# Learned estimates of DFT results for real and hypothetical materials

a-La₄₁.₂O₅₂.₉N₅.₉ / ML-r2SCAN+rVV10 (remark: a learned potential made the glass) / average number of nearest neighbors per cation 5.93
amorphous Hf90Si10 oxynitride with 11% N / ML-r2SCAN+rVV10 (remark: a learned potential made the glass) / average number of nearest neighbors per cation 6.07